# Properties predicted by machine learning for possibly hypothetical materials (not first-principles results)

When Rh6PtZn (C2/m) is calculated with ML-DFT-r2SCAN, the reflectance (550 nm) is 77.7 %. We ran ML-DFT-r2SCAN on Y9Pa2Co9Ag3 (P-1) and found that its reflectance (550 nm) is 55.0 %. When PdCuAuIn (F-43m) is calculated with ML-DFT-r2SCAN, the reflectance (550 nm) is 56.1 %. When Zn3CoAl3Ge2 (Pmm2) is calculated with ML-DFT-r2SCAN, the reflectance (550 nm) is 61.2 %. When Ti2MoSi (P4/mmm) is calculated with ML-DFT-r2SCAN, the reflectance (550 nm) is 57.2 %. We ran ML-DFT-r2SCAN on Ir2AuSb (P4/mmm) and found that its reflectance (550 nm) is 56.9 %. When LuRh2Ni (R-3m) is calculated with ML-DFT-r2SCAN, the reflectance (550 nm) is 65.4 %. We ran ML-DFT-r2SCAN on Pt5Ge (Cmmm) and found that its reflectance (550 nm) is 63.7 %. We ran ML-DFT-r2SCAN on Hf5Th5Ge4C6 (P312) and found that its reflectance (550 nm) is 46.6 %. When Ag7Sn2RhAu10 (P4/mmm) is calculated with ML-DFT-r2SCAN, the reflectance (550 nm) is 69.8 %. We ran ML-DFT-r2SCAN on Ca2YIn8Ga5Ag (C2/m) and found that its reflectance (550 nm) is 72.0 %. We ran ML-DFT-r2SCAN on Au5HfIn4 (P4/mmm) and found that its reflectance (550 nm) is 75.0 %. We ran ML-DFT-r2SCAN on InSn2Sb (I-42d) and found that its reflectance (550 nm) is 42.1 %. When Hf4Cs (P2/c) is calculated with ML-DFT-r2SCAN, the reflectance (550 nm) is 48.2 %. When SrPd6Pt6 (Immm) is calculated with ML-DFT-r2SCAN, the reflectance (550 nm) is 63.9 %. When Mg2Ni9In (P4/mmm) is calculated with ML-DFT-r2SCAN, the reflectance (550 nm) is 65.5 %. We ran ML-DFT-r2SCAN on Zr8GeSi7 (Pm) and found that its reflectance (550 nm) is 48.4 %. We ran ML-DFT-r2SCAN on Ti2CrCu (Fm-3m) and found that its reflectance (550 nm) is 52.5 %. We ran ML-DFT-r2SCAN on NbVIr6 (P4/mmm) and found that its reflectance (550 nm) is 65.6 %. When Sc5Pt2 (Ibam) is calculated with ML-DFT-r2SCAN, the reflectance (550 nm) is 47.9 %. We ran ML-DFT-r2SCAN on Mg2Co10Sn2Pt (P6/mmm) and found that its reflectance (550 nm) is 59.0 %. When NiCuZnAl (F-43m) is calculated with ML-DFT-r2SCAN, the reflectance (550 nm) is 35.5 %. We ran ML-DFT-r2SCAN on GdNi2P2 (I4/mmm) and found that its reflectance (550 nm) is 46.1 %. When SrAlGa (P-6m2) is calculated with ML-DFT-r2SCAN, the reflectance (550 nm) is 36.1 %. We ran ML-DFT-r2SCAN on Ni8Ga2P (Immm) and found that its reflectance (550 nm) is 57.6 %. When Fe64NiSi63 (Pm-3m) is calculated with ML-DFT-r2SCAN, the reflectance (550 nm) is 48.8 %. When Zn4In7B16Ir14W15 (P3) is calculated with ML-DFT-r2SCAN, the reflectance (550 nm) is 51.4 %. We ran ML-r2SCAN+rVV10 on Rb2TlUTe4 (P2/m) and found that its reflectance (550 nm) is 23.9 %. We ran ML-DFT-r2SCAN on Cr2Ir9Mn (P4/mmm) and found that its reflectance (550 nm) is 66.2 %. We ran ML-DFT-r2SCAN on Ba2Sc4AlGa7 (P1) and found that its reflectance (550 nm) is 54.1 %. When Ta8Ni (I4/mmm) is calculated with ML-DFT-r2SCAN, the reflectance (550 nm) is 59.8 %. When SrAg2IrBr8 (P2/m) is calculated with ML-r2SCAN+rVV10, the reflectance (550 nm) is 14.8 %.